Properties predicted by machine learning (not simulated directly):

BaNiIn2 (space group Cmcm) | ML-r2SCAN meta-GGA | C66 23 GPa
Ca3Cu7Ge4 (space group Imm2) | ML-r2SCAN meta-GGA | C66 44 GPa
Na2HTeSeO5F3 (space group P2_1/c) | ML-r2SCAN meta-GGA | C66 15 GPa
CaScIn6 (space group P4/m) | ML-r2SCAN meta-GGA | C66 28 GPa
Sr2Pd4InGe3 (space group P-4m2) | ML-r2SCAN meta-GGA | C66 21 GPa
YTiSi (space group I4/mmm) | ML-r2SCAN meta-GGA | C66 92 GPa
MnZr2Te4 (space group Cm) | ML-r2SCAN meta-GGA | C66 27 GPa
Nb4PtZn5 (space group P4/mmm) | ML-r2SCAN meta-GGA | C66 81 GPa
YNiCuAs2 (space group P4/nmm) | ML-r2SCAN meta-GGA | C66 39 GPa
Bi5O7(AsO3) (space group P2_1/c) | ML-r2SCAN meta-GGA | C66 24 GPa
MgCa(HPO4)2 (space group P21/c) | ML-r2SCAN meta-GGA | C66 49 GPa
Ni2Pt3Zn (space group P4/mmm) | ML-r2SCAN meta-GGA | C66 72 GPa
Ni3Pt4Al (space group I4/mmm) | ML-r2SCAN meta-GGA | C66 119 GPa
GaMg (space group P4/mmm) | ML-r2SCAN meta-GGA | C66 25 GPa
Pd3Ta7 (space group C2/m) | ML-r2SCAN meta-GGA | C66 81 GPa
Mg8Zr7Ge10 (space group Cmmm) | ML-r2SCAN meta-GGA | C66 61 GPa